{"formula": "CdMgMn₂As₂Br₂", "sg": "P3m1, trigonal", "xc": "ML-DFT (r2SCAN)", "ΔE_f [eV per atom]": -0.77}
{"formula": "ScPd₆Mn₃", "sg": "C2/m, monoclinic", "xc": "ML-DFT (r2SCAN)", "ΔE_f [eV per atom]": -0.60}